Formula	Space group	Method	Lowest plasma frequency ωp [eV]
La3PdZn3	Cm	ML-r²SCAN	2.19
MnTi4Si	No. 124	ML-r²SCAN	1.70
InAu4Pd	No. 12	ML-r²SCAN	6.46
Ba2Pt4TeGa3	No. 115	ML-r²SCAN	2.04
Pd3ScY2	No. 69	ML-r²SCAN	3.62
Pt3Pd4Ag2Co3	No. 123	ML-r²SCAN	4.74
Zn3CrPd6W2	Pnn2	ML-r²SCAN	2.28
Ga12PdY2	No. 125	ML-r²SCAN	2.51